crystal & symmetry & functional & shear modulus G [GPa] \\
\hline
KNa4F5 & #12 & ML-r2SCAN+rVV10 & 28.3 \\